Predictions of a model fitted to DFT for materials that may not exist (not first-principles results).

Al14Ca11O32 (C2), Al vacancy (VAl) by ML-r²SCAN with HSE06 band edges (remark: further charges may be stable) → donor level (+/0) below E_c 3.84 eV
Ba6SiNb4O18 (R-3m), Nb on Si's site by ML-DD-RSH-CAM (remark: further charges may be stable) → donor level (+/0) below E_c 1.13 eV
carbon (Pnnm), H interstitial (H_i) by ML-DD-RSH-CAM (remark: further charges may be stable) → donor level (+/0) below E_c 3.50 eV
scandium(III) sulfide (Fddd), Sc-site Zr (ZrSc) by ML-r²SCAN with HSE06 band edges (remark: further charges may be stable) → donor level (+/0) below E_c 0.01 eV
magnesium scandium selenide (Fd-3m), Se-site I (ISe) by ML-r²SCAN with HSE06 band edges (remark: further charges may be stable) → donor level (+/0) below E_c 0.03 eV
PuY3Cs3Se8 (R-3m), antisite Y on the Pu sublattice (YPu) by ML-HSE06 (remark: further charges may be stable) → donor level (+/0) below E_c 1.58 eV
LiBSeTe (Cc), Se on B's site by ML-HSE06 (remark: further charges may be stable) → donor level (+/0) below E_c 1.77 eV
WZn3N4 (Pmn21), Zn-site Al (AlZn) by ML-r²SCAN with HSE06 band edges (remark: further charges may be stable) → donor level (+/0) below E_c 0.41 eV
Cd3SiO5 (P4/nmm), P on Si's site by ML-HSE06 (remark: further charges may be stable) → donor level (+/0) below E_c 0.00 eV
ZnCd3S4 (P-43m), Cd-site Sm (SmCd) by ML-r²SCAN with HSE06 band edges (remark: further charges may be stable; 4f levels left out) → donor level (+/0) below E_c 0.03 eV
germanium monosulfide (R3), S-site Cl (ClS) by ML-r²SCAN with HSE06 band edges (remark: further charges may be stable) → donor level (+/0) below E_c 0.57 eV
Mg2Ge2AsP3 (C2), As vacancy (VAs) by ML-r²SCAN with HSE06 band edges (remark: further charges may be stable) → donor level (+/0) below E_c 1.45 eV